Machine-learning estimates, not calculations

| Formula | Functional | Interfacial work of separation [J m⁻²] |
|---|---|---|
| P4/mmm TaRu(111) on Fm-3m NbN(100) | ML-predicted r²SCAN+rVV10 | 3.18 |
| tetragonal Ti5Se4(100)/1T-PtTe2(0001) | ML-predicted r²SCAN+rVV10 | 0.44 |